Compound  Space group  Case  Method  Unrelaxed formation energy [eV]
Bi₄GeS₇  No. 164  neutral germanium vacancy (V_Ge), in the germanium-rich limit  ML-r²SCAN+rVV10  1.7
Ca₆ZnGa₃  No. 11  neutral zinc vacancy (V_Zn), in the zinc-rich limit  ML-DFT-r2SCAN  1.0
SnOS  P213  neutral O vacancy, O-rich  ML-DFT-r2SCAN  3.9
CaZnO₂  No. 156  neutral calcium vacancy (V_Ca), in the calcium-rich limit  ML-DFT-r2SCAN  10
RbZn₅  No. 191  neutral zinc vacancy (V_Zn), in the zinc-rich limit  ML-DFT-r2SCAN  0.7
ZnTa₂O₆  No. 136  neutral tantalum vacancy (V_Ta), in the tantalum-rich limit  ML-DFT-r2SCAN  19
ordered In₀.₇₅Al₀.₂₅P  No. 215  neutral aluminum vacancy (V_Al), in the aluminum-rich limit  ML-DFT-r2SCAN  6
Sr₃SiO₅  No. 130  neutral strontium vacancy (V_Sr), in the strontium-rich limit  ML-DFT-r2SCAN  9
CaTa4O11  P6322  neutral O vacancy, O-rich  ML-DFT-r2SCAN  6
Rb₂ZnO₂  No. 60  neutral rubidium vacancy (V_Rb), in the rubidium-rich limit  ML-DFT-r2SCAN  3.2
Ag₂Cr₂TiSe₆  No. 162  neutral silver vacancy (V_Ag), in the silver-rich limit  ML-DFT-r2SCAN  0.50
La₂Ga₂Cu₁₅  No. 166  neutral lanthanum vacancy (V_La), in the lanthanum-rich limit  ML-DFT-r2SCAN  3.5
Ca₄Zr₃TiO₁₂  No. 107  neutral titanium vacancy (V_Ti), in the titanium-rich limit  ML-DFT-r2SCAN  18
Ba2GaNbO6  Fm-3m  neutral O vacancy, O-rich  ML-DFT-r2SCAN  6
Dy₃Co₁₁B₄  No. 191  neutral boron vacancy (V_B), in the boron-rich limit  ML-DFT-r2SCAN  1.9
Sr6Tl6Si3SeO14  P31m  neutral Se vacancy, Se-rich  ML-DFT-r2SCAN  4.2
Sc₃Ni₂₀Ge₆  No. 225  neutral scandium vacancy (V_Sc), in the scandium-rich limit  ML-DFT-r2SCAN  3.7
TiAl  No. 63  neutral aluminum vacancy (V_Al), in the aluminum-rich limit  ML-DFT-r2SCAN  2.8
CaZn13  Fm-3c  neutral Ca vacancy, Ca-rich  ML-DFT-r2SCAN  2.8
TaGaSi₂  No. 71  neutral gallium vacancy (V_Ga), in the gallium-rich limit  ML-DFT-r2SCAN  1.4
RbNaPuF₆  No. 163  neutral plutonium vacancy (V_Pu), in the plutonium-rich limit  ML-DFT-r2SCAN  17
Pd8Al2Se  C2/m  neutral Se vacancy, Se-rich  ML-r²SCAN+rVV10  2.5
Ba2RuIrO6  C2/m  neutral Ir vacancy, Ir-rich  ML-DFT-r2SCAN  3.9
Hf₂Ta₃C₅  No. 12  neutral tantalum vacancy (V_Ta), in the tantalum-rich limit  ML-DFT-r2SCAN  6